Estimated by a model fitted to DFT

diamond cubic Si (Fd-3m), Sb on Si's site next to interstitial Na by surrogate HSE06 -> binding energy Eb (positive means attraction) for Fermi energy at the conduction band edge -0.05 eV
monoclinic HfO2 (P21/c), Ta on Hf's site next to Te on O's site by ML-HSE06 (remark: shallow levels aren't counted) -> (3+/+) level's depth below the conduction band minimum 3.96 eV
α-Al2O3 (R-3c, #167), Na–Li complex (Na_Al–Li_Al) by surrogate HSE06 -> binding energy Eb (positive means attraction) for (Li_Al–Na_Al) (q = -3) from Li_Al (q = -2) + Na_Al (q = -1) -0.11 eV
fluorite CeO2, In–Ga complex (In_Ce–Ga_Ce) by surrogate HSE06 -> binding energy Eb (positive means attraction) for neutral defects 0.84 eV